# Neural-network predictions for materials that may not exist (not simulated directly)

[ML-r2SCAN+rVV10] trigonal Zn2OCN2 (P3m1): splitting of the top two valence bands = 0.010 eV
[ML-r²SCAN] tetragonal ordered Cs0.5Li0.5Au (I-42d): splitting of the top two valence bands = 0.912 eV